Estimates, from a fitted model

# ML-estimated volume per atom [Å³]; ML-estimated room-temperature thermal conductivity [W/(m K)]; ML-estimated ΔH_f [eV/atom]
SRu5O16 | 12.38 5.4 -1.06
KCoHSO5 | 12.02 1.97 -1.66
GaH5C2SF3 | 11.66 1.35 -0.86
C3H12KN2 | 9.25 2.14 -0.25
LiFeSi4 | 13.30 17.2 -0.24
Ba2CeC2O6F3 (Pbcn) | 14.00 1.65 -3.05
BaCuAs2 (P4/nmm, No. 129) | 24.0 6.0 -0.71
CsPrHgS3 | 29.0 0.65 -1.49
K2O3 | 17.85 1.70 -1.09
BaBiO | 27.6 5.6 -1.91
Cs5H3S5O14 | 18.45 1.02 -1.67
ReSeTe | 22.5 6.6 -0.33
GeSn6O8 (P6_3mc, No. 186) | 18.42 1.98 -1.49
AuSe2Br | 25.7 0.99 -0.10
EuC2(SeN)2 (C2/c, No. 15) | 20.7 2.38 -0.40
TaGeAlO6 | 10.39 6.0 -2.80
BaAlS4Ga | 25.3 1.57 -1.62
ZrTl2SnSe4 (C2/c, No. 15) | 27.6 0.60 -0.81
Ca2CoO4 (P2_1/c, No. 14) | 12.28 3.01 -2.39
SrTi2P2H8O14 | 9.96 1.65 -2.11
ZnB2H2O5 | 8.58 3.04 -2.02
Rb2.91Cs0.09Fe2O4 | 19.02 2.05 -1.70
Ce4Ge2.4Si1.6O3.24N6.88Cl0.88 | 14.92 3.57 -1.94
BaMg2P2O8 (P21/c) | 13.56 1.93 -3.12